Crystal; Method; Contact potential [eV]
Co2MnSi(110) on a Zr5Si3(10-10) substrate; ML-r2SCAN+rVV10; 1.04
Nb3Au(100) on a monoclinic MoO2(010) substrate, coincidence cell 2; ML-r2SCAN+rVV10; -2.07
hexagonal Co(10-10) on a Nb2Se3(10-1) substrate; ML-r2SCAN+rVV10; 0.02
P-3m1 TiSe2(0001) on Fm-3m HoAs(100); ML-r2SCAN+rVV10; 1.47
CuS2(110) on a NdGa2(10-12) substrate; ML-r2SCAN+rVV10; 1.91
MoP(10-11) on a cubic TaN(100) substrate, coincidence cell 2; ML-r2SCAN+rVV10; 1.31
P6/mmm TaB2(10-12) on I4/mcm W2B(001); ML-r2SCAN+rVV10; -1.04
Bi2Ir2O7(100) on an Al(100) substrate, coincidence cell 2; ML-r2SCAN+rVV10; 0.43
NbGa3(101) on a Cr5B3(101) substrate; ML-r2SCAN+rVV10; -0.34
ScB2(10-11) on a Ni3Se2(10-11) substrate; ML-r2SCAN+rVV10; -0.87
I41/amd Sn(100) on Fm-3m La(111); ML-r2SCAN+rVV10; 0.76
In(001) on a WN(0001) substrate; ML-r2SCAN+rVV10; -1.28
Sb2Te(0001) on a LaSn3(111) substrate; ML-r2SCAN+rVV10; 0.65
Sr(0001) on a TiSi2(001) (Fddd) substrate; ML-r2SCAN+rVV10; -0.90
FePt(001) on a Ta3S2(010) substrate; ML-r2SCAN+rVV10; -0.43
I4/mmm La2BiO2(101) on P-31m Ta2N(10-10); ML-r2SCAN+rVV10; -1.12
ThSe(100) on a Sn3B(0001) (R-3c) substrate; ML-r2SCAN+rVV10; -1.87
Ba3SnO(110) on an AcH2(111) substrate; ML-r2SCAN+rVV10; -0.53
Pt(111) on a FeAl3Si2(110) substrate, coincidence cell 3; ML-r2SCAN+rVV10; 1.35
P4/mmm FePt(101) on P63/mmc Ti2GaC(0001); ML-r2SCAN+rVV10; 0.12
AcH2(111) on a Lu(0001) substrate; ML-r2SCAN+rVV10; -1.17
ZrSi(010) on a HoTl(111) substrate; ML-r2SCAN+rVV10; 1.22
Ca(111) on a Zr2Se(010) substrate; ML-r2SCAN+rVV10; -0.61
P21/m TaSe3(001) on P21/m Nb2Se3(10-1); ML-r2SCAN+rVV10; 0.70
PtIn2(110) on a NiGe(001) substrate; ML-r2SCAN+rVV10; -0.09
V3Si(110) on a SrTl(100) substrate; ML-r2SCAN+rVV10; -0.18
NbB(010) on a MoB2(01-12) substrate, coincidence cell 2; ML-r2SCAN+rVV10; -0.50
Cr(100) on a ZrW2(100) substrate; ML-r2SCAN+rVV10; -0.29
PtSi(101) on a LaRu2(111) substrate; ML-r2SCAN+rVV10; 2.35
Pnnm PtGe2(010) on Fm-3m LaBi(100); ML-r2SCAN+rVV10; 0.88
PtCoO2(0001) on a PtCoO2(0001) substrate, coincidence cell 2; ML-r2SCAN+rVV10; -0.02
bcc W(110) on a TiSi(001) substrate, coincidence cell 4; ML-r2SCAN+rVV10; 1.01